# ML estimates (not calculations)

Compound; Space group; Case; Functional; Remark; Result
InSbSe; Cm; point defect Cl_Se, Δμ at the growth limit of lowest defect ΔHf; ML-r2SCAN+rVV10 with HSE06 band edges; further charges may be stable; defect formation energy at mid-gap 0.67 eV
Cd₂Ge₂As₃P; C2; point defect Sc_Cd, Δμ at the growth limit of lowest defect ΔHf; ML-r2SCAN with HSE06 band edges; further charges may be stable; defect formation energy at mid-gap 1.51 eV
Ag₂TiTeSe₂; Cmc2₁; point defect Te_Se, Δμ at the growth limit of lowest defect ΔHf; ML-r2SCAN+rVV10 with HSE06 band edges; further charges may be stable; defect formation energy at mid-gap 0.03 eV
Te₂PbO₇; Pmn2₁; point defect Oᵢ, Δμ at the growth limit of lowest defect ΔHf; ML-r2SCAN+rVV10 with HSE06 band edges; further charges may be stable; defect formation energy at mid-gap 2.49 eV
AgRuO(PO₄); C2/c; point defect V_Ru, Δμ at the growth limit of lowest defect ΔHf; ML-r2SCAN with HSE06 band edges; further charges may be stable; defect formation energy at mid-gap 2.62 eV
Ta₂O₅ (tantalum pentoxide); C2/c; point defect Hᵢ, Δμ at the growth limit of lowest defect ΔHf; ML-r2SCAN with HSE06 band edges; further charges may be stable; defect formation energy at mid-gap -0.27 eV
Sr₂HoCu₂GaO₇; Ima2; point defect Ho_Ga, Δμ at the growth limit of lowest defect ΔHf; ML-r2SCAN with HSE06 band edges; further charges may be stable; defect formation energy at mid-gap 1.40 eV
Ca₂GaGeN; P2₁/m; point defect N_Ge, Δμ at the growth limit of lowest defect ΔHf; ML-r2SCAN+rVV10 with HSE06 band edges; further charges may be stable; defect formation energy at mid-gap 2.63 eV
CdBa₂Se₃; Cc; point defect Li_Ba, Δμ at the growth limit of lowest defect ΔHf; ML-r2SCAN+rVV10 with HSE06 band edges; further charges may be stable; defect formation energy at mid-gap 0.44 eV
La₄C₃; I4̄3d; point defect P_C, Δμ at the growth limit of lowest defect ΔHf; ML-r2SCAN with HSE06 band edges; further charges may be stable; defect formation energy at mid-gap 0.68 eV
arsenopyrite-type FeSbS; -; point defect N_S, Δμ at the growth limit of lowest defect ΔHf; ML-r2SCAN with HSE06 band edges; further charges may be stable; defect formation energy at mid-gap 2.49 eV
CsSi (cesium monosilicide); I4₁/acd; point defect As_Cs, Δμ at the growth limit of lowest defect ΔHf; ML-r2SCAN with HSE06 band edges; further charges may be stable; defect formation energy at mid-gap 1.65 eV
LiAgAl₂Te₄; I4̄; point defect V_Te, Δμ at the growth limit of lowest defect ΔHf; ML-r2SCAN+rVV10 with HSE06 band edges; further charges may be stable; defect formation energy at mid-gap 2.34 eV
BaCa₃Hf₂O₈; P3̄; vanadium dopant on a Hf site; an ML model of the study of a defect (r2SCAN, against HSE06's band edges, with one trapped carrier's self-interaction removed); further charges may be stable; defect formation energy (DFE) with EF at the center of the band gap, under defect-favoring growth conditions 0.73 eV
EuGd₂Te₄; Pnma; point defect Ni_Eu, Δμ at the growth limit of lowest defect ΔHf; ML-r2SCAN+rVV10 with HSE06 band edges; further charges may be stable; defect formation energy at mid-gap 1.47 eV
Ca2ScSbO6; P21/c; Sc on Sb's site, in the growth that favours it most; ML-r2SCAN with HSE06 band edges; further charges may be stable; defect formation energy at mid-gap 0.24 eV